potassium lithium thallium antimonide K2LiTlSb2 (Ibam, #72)
functional: ML-r2SCAN+rVV10
cohesive energy Ec: 2.42 eV per atom

hafnium thorium iron boride Hf10ThFe2B6 (R-3m, #166)
functional: ML-DFT-r2SCAN
cohesive energy Ec: 6.61 eV per atom

vanadium chromium boride V2CrB2 (P4/mbm, #127)
functional: ML-DFT-r2SCAN
cohesive energy Ec: 5.76 eV per atom

InGa2Se3S (Cc, #9)
functional: ML-r2SCAN+rVV10
cohesive energy Ec: 3.49 eV per atom

Th2Ge30Au2Se19S16 (P1, #1)
functional: ML-DFT-r2SCAN
cohesive energy Ec: 3.65 eV per atom

intermetallic TiMg3Nb5 (Pmma, #51)
functional: ML-DFT-r2SCAN
cohesive energy Ec: 4.60 eV per atom

GdYTiNb2PtO12 (P-1, #2)
functional: ML-DFT-r2SCAN
cohesive energy Ec: 6.54 eV per atom

cesium phosphide Cs3P2 (C2/c, #15)
functional: ML-r2SCAN+rVV10
cohesive energy Ec: 2.42 eV per atom

Ra4As2ClF (R-3m)
functional: ML-r2SCAN+rVV10
cohesive energy Ec: 4.02 eV per atom

ZrTaNb3 (Cmcm)
functional: ML-DFT-r2SCAN
cohesive energy Ec: 6.52 eV per atom

intermetallic AgZnGa4 (C2/m, #12)
functional: ML-DFT-r2SCAN
cohesive energy Ec: 2.52 eV per atom

Tb4Y2Mn4Ir2O21 (Cmmm, #65)
functional: ML-DFT-r2SCAN
cohesive energy Ec: 6.10 eV per atom

intermetallic SrRhIr3 (C2/m, #12)
functional: ML-DFT-r2SCAN
cohesive energy Ec: 6.02 eV per atom

Ba2AgCuF8 (P-1)
functional: ML-DFT-r2SCAN
cohesive energy Ec: 4.37 eV per atom

SrTl2S4 (Ia-3)
functional: ML-DFT-r2SCAN
cohesive energy Ec: 3.32 eV per atom

Y7Be2VCr14C16 (C2/m, #12)
functional: ML-DFT-r2SCAN
cohesive energy Ec: 5.58 eV per atom